{"compound": "V(110) on CaWO4(001) (scheelite structure)", "method": "ML-r²SCAN+rVV10 with HSE06 band edges", "electron barrier [eV]": 1.13}
{"compound": "Tl(0001)/CaWO4(001) stack", "method": "ML-r²SCAN+rVV10 with HSE06 band edges", "electron barrier [eV]": 0.81}